Estimated by a model fitted to DFT

[ML-r2SCAN+rVV10] film of HoTl(100) (Pm-3m) on LaRh(001) (Cmcm): work of separation = 2.43 J m⁻²
[ML-r2SCAN+rVV10] film of CuScO2(11-20) (P63/mmc) on FeP2(101) (Pnnm): work of separation = 1.29 J m⁻²